Predictions of a model fitted to DFT for possibly hypothetical materials (not first-principles results).

C40H24N6O8Zn2 (P-1); ML-DFT-HSE06; estimated E_gap 3.3 eV
LiInHf2N4 (Cmcm); ML-DFT-HSE06; estimated E_gap 1.9 eV
rubidium lithium hafnium selenide Rb2Li2HfSe4 (C2/m); ML-DD-r2SCANH with spin-orbit coupling; estimated E_gap 2.2 eV
CoAuF6 (P-1); ML-DFT-HSE06; estimated E_gap 3.2 eV
niobium vanadium telluride NbV3Te8 (R-3m); ML-DFT-HSE06; estimated E_gap 0.0 eV
Al5NAs4 (Cmc21); ML-DFT-HSE06; estimated E_gap 1.6 eV
BaMgAl4CSe6 (F-43m); ML-DFT-HSE06; estimated E_gap 2.6 eV
LiHgYH4F2 (I4mm); ML-DFT-HSE06; estimated E_gap 1.9 eV
bismuth rhodium oxide BiRhO3 (Pna21); ML-DD-r2SCANH with spin-orbit coupling; estimated E_gap 1.6 eV
hafnium tin oxide HfSn31O64 (C2); ML-DFT-HSE06; estimated E_gap 2.9 eV
AgSbS (Pnma); ML-DFT-HSE06; estimated E_gap 0.7 eV
Cr3GaO4 (P-1); ML-DFT-HSE06; estimated E_gap 1.4 eV